In place of calculations or measurements, all entries below give a machine-learned model's estimate of what the named method would yield. Some random noise has been added.

The segregation energy (energy change on moving the dopant from inside the semiconductor to its most stable interface site) for one Zn atom in place of a host Si atom at the interface that SiGe(110) forms with TiSi2 (remark: an idealized interface), according to ML-predicted r2SCAN, is -0.70 eV.
The ML-predicted HSE06 data give the neutral-pair binding energy for substitutional N on the Se site and the Si-on-Se substitution in adjacent positions in the monolayer MoSe2 lattice as 0.61 eV.
Our ML-predicted r2SCAN+rVV10 estimate of the relaxed work of separation (impurity left on the energetically preferred surface) for Rh(111) on La2SiO5(100) (X1 oxyorthosilicate structure) with Mg at an areal density of 9.5 nm^-2 where the two meet (remark: this method failed a lab check: a work of adhesion's change between two substrates) is 1.14 J/m².
With exchange and correlation described by ML-predicted r2SCAN+rVV10, the relaxed separation energy per unit area for the Ag(111)/W5Si3-type Mo5Si3(101) stack with Mg at a coverage of 0.40 ML between the layers (remark: this method has passed no lab check, and failed one on pairs that react) is 2.11 J/m2.
The value we adopt for the ML-predicted HSE06 interstitial detachment energy (cost of moving the added interstitial far from the cluster, all species neutral) of a single Mn interstitial attached to a complex of one vacancy and two Ga on adjoining lattice sites in germanium is 3.1 eV.
Note that the ML-predicted HSE06 pair binding energy (neutral charge states, negative if unbound) for the Se-on-Si substitution directly beside a single Mn interstitial in SiGe is 0.3 eV.
In ML-predicted HSE06, the binding energy (drop in energy from two distant neutral defects to one neutral pair) associated with a pair of adjacent defects in α-Al2O3 comprising the H-on-O substitution and the Ti_i defect is 2.5 eV.
With ML-predicted r2SCAN, the work of separation after relaxation for bixbyite-type In2O3(110) covered first with an amount of O equivalent to 1.11 ML and then with Au(001) (remark: not checked against measurements) is 0.25 J/m².
